Estimated by a model fitted to DFT

Task: estimate the ML-estimated r2SCAN+rVV10 result for the Ta-terminated tantalum nitride (0001) (ε-TaN structure)/lanthanum (001) interface (remark: this method has passed no lab check, and failed one on pairs that react).
Answer: interface separation energy 3.57 J/m^2

Q: What does ML-estimated r2SCAN+rVV10 give for hexagonal manganese arsenide (10$\bar{1}$0)/cubic boron arsenide (110) (remark: this method failed a lab check: work of separation)?
A: The work of separation per unit area is 1.21 J/m^2.

Q: What does ML-estimated r2SCAN+rVV10 give for cubic ThRh$_{3}$ (111)/cubic lithium (111)?
A: The work of separation per unit area is 2.2 J/m^2.

Q: What does ML-estimated r2SCAN+rVV10 give for the sodium fluoride (110) (rock salt type)/Cu$_{3}$Au (111) interface (remark: this method failed a lab check: a work of adhesion's change between two substrates)?
A: The interface separation energy is 0.58 J/m^2.

Q: What does ML-estimated r2SCAN+rVV10 give for the molybdenum disilicide (110) (molybdenum disilicide type)/lanthanum (001) interface (remark: this method has passed no lab check, and failed one on pairs that react)?
A: The interface separation energy is 2.58 J/m^2.

Task: estimate the ML-estimated r2SCAN+rVV10 result for cubic BaMoO$_{3}$ (100)/tetragonal indium (101).
Answer: work of separation per unit area 1.13 J/m^2

Q: What does ML-estimated r2SCAN+rVV10 give for orthorhombic BaPd (010)/cubic cadmium selenide (110) (remark: this method failed a lab check: work of separation)?
A: The work of separation per unit area is 0.92 J/m^2.

Q: What does ML-estimated r2SCAN+rVV10 give for cubic Cu$_{15}$Si$_{4}$ (110)/hexagonal tantalum digermanide (10$\bar{1}$0)?
A: The work of separation per unit area is 3.1 J/m^2.

Task: estimate the ML-estimated r2SCAN+rVV10 result for cubic strontium manganite (100)/hexagonal zinc sulfide (10$\bar{1}$0).
Answer: work of separation per unit area 1.13 J/m^2

Task: estimate the ML-estimated r2SCAN+rVV10 result for rhombohedral lanthanum aluminate (11$\bar{2}$0)/cubic cadmium fluoride (110).
Answer: work of separation per unit area 1.82 J/m^2

Task: estimate the ML-estimated r2SCAN+rVV10 result for Pm-3m Pd3Sn(111) on Pm-3m YPt3(100).
Answer: work of separation per unit area 3.28 J/m^2

Task: estimate the ML-estimated r2SCAN+rVV10 result for Fm-3m Ni(110) on P4/mmm TiAlN2(110) [rock salt (100)].
Answer: work of separation per unit area 2.71 J/m^2

Task: estimate the ML-estimated r2SCAN+rVV10 result for orthorhombic nickel germanide (011)/hexagonal tungsten mononitride (0001).
Answer: work of separation per unit area 3.82 J/m^2

Q: What does ML-estimated r2SCAN+rVV10 give for Cmmm Ta5B6(010) on P4/mmm MnAl(001)?
A: The work of separation per unit area is 5.37 J/m^2.

Q: What does ML-estimated r2SCAN+rVV10 give for hexagonal LaZn$_{5}$ (10$\bar{1}$0)/rhombohedral trinickel diselenide (10$\bar{1}$1)?
A: The work of separation per unit area is 2.03 J/m^2.

Task: estimate the ML-estimated r2SCAN+rVV10 result for P4/mmm FePt(101) on I4/mcm TiSb2(101).
Answer: work of separation per unit area 2.61 J/m^2